Estimated by a model fitted to DFT

Calculations on the ScSi (010)/CuSbS2 (001) interface with surrogate r²SCAN+rVV10 (remark: this method failed a lab check: work of separation) yield a work per unit area to separate the interface into two free surfaces of 1.79 J m-2.

With surrogate r²SCAN+rVV10, we obtain for the LaBi (100)/InPO4 (011) interface (remark: this method failed a lab check: work of separation) a work per unit area to separate the interface into two free surfaces of 1.21 J m-2.